Values estimated by a neural network for possibly hypothetical materials.

Ba2Ta2O7 (Cmcm, #63), H interstitial by an ML model of the study of a defect (r²SCAN, against HSE06's band edges) (remark: further charges may be stable) => defect's formation energy in mid-gap, under the growth that favours it -0.3 eV
amorphous silicon aluminum strontium oxide (Al/(Si+Al+Sr) = 0.34, Sr/(Si+Al+Sr) = 0.26) by ML-r2SCAN meta-GGA (remark: a learned potential made the glass) => predicted gap with tail states 4.3 eV
a-H-N-Si-Al (29 at.% N, 28 at.% Si and 7 at.% Al, balance H, density 2.342 g/cm³) by ML-r²SCAN+rVV10 (remark: a learned potential made the glass) => Young's modulus 120 GPa
a-La-Se-S-Ag (22 at.% Se, 18 at.% S and 14 at.% Ag, balance La) by ML-r2SCAN meta-GGA (remark: a learned potential made the glass) => static dielectric constant 22
Os3W on amorphous HfO2 by ML-r2SCAN meta-GGA (remark: a learned potential made the glass; this method failed a lab check) => effective work function 4.3 eV
La2VPO8 (P-6m2, #187) by ML-r2SCAN meta-GGA => static dielectric constant 14
BeP (C2/m), (40-1) surface by ML-r2SCAN meta-GGA => ionization energy 5.0 eV
Tb6PdCu (P-31c), (10-10) surface by ML-r2SCAN meta-GGA => surface energy 1.1 J/m²
CuLi2PSe2 (I-4m2), (112) surface, from the bulk band edges by ML-HSE06 hybrid DFT => ionization energy 5.2 eV
a-W-Zr (35 at.% Zr, balance W) by ML-r2SCAN meta-GGA (remark: a learned potential made the glass; the modulus is about 15% above a fully relaxed glass's) => Young's modulus 134 GPa
LaZn4 (I4/mmm, #139), (100) facet by ML-r2SCAN meta-GGA => work function 3.8 eV
PtZn2 (I4/mcm, #140), (101) facet by an ML model of the study of adsorption in HSE06 (starting from r²SCAN's structures) => adsorption energy of S by HSE06 -0.9 eV
La3CePu2I3N6 (R-3) by ML-HSE06 with spin-orbit coupling where it matters, averaged at 300 K => mean hole mass in HSE06 4 mₑ
Ca4Ga5As (P3m1), (01-12) surface by ML-RPBE => adsorption energy of H by RPBE -0.4 eV
HfB2 on CdZnTe2(110) by ML-r²SCAN with HSE06 band edges (remark: this method failed a lab check) => electron barrier 0.4 eV
H11BiMo6O24 (P1, #1), (-111) facet by ML-r2SCAN meta-GGA => surface energy 0.2 J/m²
HfTaVBi3N4 (R3m) by ML-r²SCAN+rVV10 => shear modulus 35 GPa
Rh3In2 (P-3m1), (0001) surface by ML-r2SCAN meta-GGA => work function 4.6 eV
1L α-In2Se3 (octahedral In down)/IrTe2 interface by ML-r²SCAN+rVV10 with HSE06 band edges (remark: this method failed a lab check) => electron barrier -0.2 eV
Y3OTeSe (Cmcm, #63) by ML-HSE06 hybrid DFT => predicted band gap 0.0 eV
Ga2Al3B3O12 (P21/c, #14) by ML-r²SCANh (remark: without LO-TO splitting) => highest zone-center phonon 1267 cm⁻¹
GaLa on an amorphous Al2O3 substrate by ML-r2SCAN meta-GGA (remark: a learned potential made the glass) => unrelaxed work of separation 2.5 J/m²
Sr11Sb4Te5 (Cc) by ML-r²SCAN+rVV10 (remark: without LO-TO splitting) => highest zone-center phonon 163 cm⁻¹
amorphous P17Hf10Te54S19 by ML-r²SCAN+rVV10 (remark: a learned potential made the glass) => formation energy -0.2 eV/atom
CaGaO(BO3) (Ccc2), Ni on B's site, in the growth that favours it most by ML-r²SCAN with HSE06 band edges (remark: further charges may be stable) => formation energy with Fermi level in mid gap 2.1 eV
Pm3CrFe2O9 (Pnc2) by ML-r²SCAN+U and HSE06 => static dielectric constant 23
two-layer SnTiTe slab by ML-r²SCAN+rVV10 (remark: this method failed a lab check) => work of separation 0.44 J/m²
Tl2OF (Imma, #74) by ML-r2SCAN meta-GGA => predicted band gap 1.0 eV
MgFePdPt (F-43m) by ML-r2SCAN meta-GGA => predicted band gap 0.0 eV
VW4O12 (Fmm2, #42), (102) facet by ML-r²SCAN+U+rVV10 => work function 5.0 eV
a-Sb-Te-Se (30 at.% Te and 27 at.% Se, balance Sb) by ML-r²SCAN+rVV10 (remark: a learned potential made the glass) => Young's modulus 20 GPa
Ti3PbH (Pm-3m, #221) by ML-r2SCAN meta-GGA => formation energy -0.3 eV per atom